compound & space group & system & method & remark & result \\
\hline
Mg6Hg4Te5S5 & #2 & - & ML-r²SCAN+rVV10 & - & average linear thermal expansion coefficient at 300 K 5.7 ppm/°C \\
Be3Bi2P4 & P1 & - & ML-r²SCAN & - & electron-phonon resistivity at 300 K 51 uOhm cm \\
Zn4Ge2Te2Se3S3 & #2 & (22-1) face & ML-r²SCAN+rVV10 & - & E_surf 0.50 J/m² \\
β-Al1.5Ga0.5O3/β-Al0.75In0.25GaO3 on β-Al1.25Ga0.75O3(010) & - & - & an ML model of a dielectric-dependent hybrid + SOC & this method failed a lab check & CBO (β-Al0.75In0.25GaO3 relative to β-Al1.5Ga0.5O3) -1.10 eV \\